crystal  space group  method  remark  predicted VBM–CBM gap [eV]
La3Tb6Ta7Se24  P-62m  ML-r2SCAN+rVV10  4f levels left out  0.09
Bi2TeSe2  P-3m1  ML-r2SCAN meta-GGA  -  1.00